Machine-learning estimates, not calculations

{"formula": "wurtzite GaN", "case": "first-neighbour pair formed by a single Ti atom replacing Ga and C at a site normally held by N", "xc": "ML-estimated HSE06", "remark": "shallow levels aren't counted", "E(+1/0) − E_VBM [eV]": 0.11}
{"formula": "monoclinic Ga2O3", "case": "vanadium in an interstitial position paired with a germanium-on-gallium substitution", "xc": "ML-hybrid DFT (HSE06)", "remark": "shallow levels aren't counted", "trap level Et − Ev (3+/4+) [eV]": 1.67}
{"formula": "4H-SiC", "sg": "P63mc", "case": "single C vacancy immediately neighbouring the P_Si substitutional defect", "xc": "ML-HSE06", "remark": "shallow levels aren't counted", "thermodynamic charge transition level (+3/+2) from the valence band [eV]": 0.67}
{"formula": "monoclinic HfO2", "case": "F at a site normally held by O adjacent to one Ag atom in place of a host Hf atom", "xc": "ML-HSE06", "remark": "shallow levels aren't counted", "+1/0 thermodynamic level (from VBM) [eV]": 0.61}
{"formula": "HfZrO4", "sg": "Pc", "case": "Fe on Zr's site next to interstitial F, an ordered alloy", "xc": "estimated HSE06", "remark": "shallow levels aren't counted", "location of ε(-3/-4) above the valence band edge [eV]": 5.3}
{"formula": "alpha-Al2O3", "case": "Ca on Al's site next to interstitial Ni", "xc": "ML-predicted HSE06", "remark": "shallow levels aren't counted", "-1/-2 ionization level above the VBM [eV]": 8.09}
{"formula": "C", "sg": "Fd-3m", "case": "1NN complex of the Mg-on-C substitution with a single Fe interstitial", "xc": "ML-estimated HSE06", "remark": "shallow levels aren't counted", "(+1/0) level measured from the valence band maximum [eV]": 1.68}